Compound	Symmetry	Method	Remark	Result
Pu2In(SH)S4	Cmc21	ML-r2SCAN shifted to the HSE06 gap	-	static refractive index n(0) 2.69
RbCd2ScF8	I-4m2, tetragonal	ML-r2SCAN+SOC	-	spin-splitting energy ΔE (CB) 0.0 meV
AlH4C4O6	C2/c	ML-r2SCAN shifted to the HSE06 gap	-	n at 589 nm 1.62
BaZn2Pt2	I4/mmm, tetragonal	ML-r²SCAN	-	E 73 GPa
Ba2AgZn4P3	C2/m, monoclinic	ML-r²SCAN	probably metallic, and in good metals electrons carry most of the heat	lower limit of lattice thermal conductivity 0.640 W/mK
ZrAg9	C2/m	ML-r²SCAN	-	reflectivity at the dip wavelength 60.9 %
Sc3Ir2Y4	P-6, hexagonal	ML-r²SCAN	-	elastic tensor component C12 57 GPa
Ba4GaGe3	Pmm2, orthorhombic	ML-r²SCAN	-	negative of the ratio of the real to the imaginary part of the permittivity at 633 nm 0.00